amorphous SiO2/HfO2 with an oxide layer of 50% Lu and 50% Y by ML-DFT-r2SCAN (remark: a learned potential made the glass; this method failed a lab check; the HfO2 is largely crystalline) => threshold voltage shift ΔVth -0.312 V